Q: What does ML-r2SCAN give for LaCuPt11 (C2/m)?
A: The cell volume per atom is 16.6 Å^3/atom.

Task: estimate the ML-r2SCAN result for YAlGa3 (Cmcm).
Answer: imaginary relative permittivity (2nk) at 633 nm 30.5